Estimates, from a fitted model

# ML-estimated band-gap energy [eV]; ML-estimated thermal conductivity [W/(m K)]; ML-estimated ε_∞; ML-estimated bulk modulus [GPa]
K4MgSi2Se6 is 2.96, 0.74, 4.2, 23.4
CsBr0.3I0.7 is 6.07, 0.8, 3.0, 13.5
Cs2AgBiBr0.6Cl5.4 is 2.72, 0.36, 4.0, 26.4
SrSi2Ag2S6 is 3.04, 0.51, 5.3, 41.6
Re1.3Tc0.7O7 is 2.88, 2.5, 4.4, 23.8
Mn0.69Zn0.31GeN2 is 2.63, 9, 5.3, 163
In0.2Ga1.8O3 is 4.64, 8, 3.6, 178
Cs5K2Sc2InI16 is 2.52, 0.36, 3.5, 11.6
K2HgSe2(H2O)2 is 2.41, 0.9, 3.6, 18.9
lutetium(III) selenide is 2.41, 3.1, 6.4, 55
Cu0.53Fe0.54Cr2.05S3.8O0.2 is 0.83, 2.7, 11, 90
TeSbBr is 1.35, 1.0, 11, 22.9
Ba3TmBi3O9 is 2.86, 1.0, 4.8, 60
NdCuI2 is 1.21, 3.7, 6.4, 28.7
RhLa4SbSe9 (P41212) is 1.02, 0.69, 9, 59
Li2ZnGe2S6 is 3.33, 2.3, 4.8, 36.2